Output of a DFT surrogate for materials that may not exist (not calculations):

ML-r²SCAN + spin-orbit coupling predicts that Mg2CaAsN (space group Imma) has an Eg (r2SCAN+SOC) of 1.10 eV.
ML-r²SCAN + spin-orbit coupling predicts that monoclinic C10H8F4O6Hf (space group C2/c) has an Eg (r2SCAN+SOC) of 3.86 eV.
ML-r²SCAN + spin-orbit coupling gives BaYInSe4 (space group P21/m) an Eg (r2SCAN+SOC) of 1.46 eV.
ML-r²SCAN + spin-orbit coupling predicts that GeSe (space group P212121) has an Eg (r2SCAN+SOC) of 1.07 eV.
ML-r²SCAN + spin-orbit coupling gives orthorhombic strontium bismuth aluminum selenide (Sr2BiAlSe5) (space group Cmc2_1) an Eg (r2SCAN+SOC) of 1.51 eV.
ML-r²SCAN + spin-orbit coupling gives Na2LiBa2H7 (space group P-421m) an Eg (r2SCAN+SOC) of 3.41 eV.
ML-r²SCAN + spin-orbit coupling predicts that tetragonal gadolinium zinc bismuth oxide (GdZnBiO) (space group P4/nmm) has an Eg (r2SCAN+SOC) of 0.09 eV.
ML-r²SCAN + spin-orbit coupling predicts that monoclinic C4H8Cl4N3O2P3 (space group Cc) has an Eg (r2SCAN+SOC) of 4.84 eV.
ML-r²SCAN + spin-orbit coupling predicts that triclinic Ba4H7N8InSr3 (space group P-1) has an Eg (r2SCAN+SOC) of 1.84 eV.
ML-r²SCAN + spin-orbit coupling predicts that Cu2ZrBr6 (space group C2/m) has an Eg (r2SCAN+SOC) of 1.34 eV.
ML-r²SCAN + spin-orbit coupling predicts that tetragonal zinc palladium fluoride (ZnPdF4) (space group I4/mcm) has an Eg (r2SCAN+SOC) of 1.39 eV.
ML-r²SCAN + spin-orbit coupling predicts that trigonal Ca2(OH)2ICl (space group P3m1) has an Eg (r2SCAN+SOC) of 3.27 eV.
ML-r²SCAN + spin-orbit coupling predicts that orthorhombic rubidium potassium aluminum arsenide (RbK2AlAs2) (space group Ibam) has an Eg (r2SCAN+SOC) of 1.11 eV.
ML-r²SCAN + spin-orbit coupling predicts that C14H15N5S (space group P-1) has an Eg (r2SCAN+SOC) of 2.45 eV.
ML-r²SCAN + spin-orbit coupling gives monoclinic thallium gallium selenide (Tl3GaSe3) (space group C2/m) an Eg (r2SCAN+SOC) of 1.24 eV.
ML-r²SCAN + spin-orbit coupling predicts that Bi7ScGe6O24 (space group R3) has an Eg (r2SCAN+SOC) of 3.44 eV.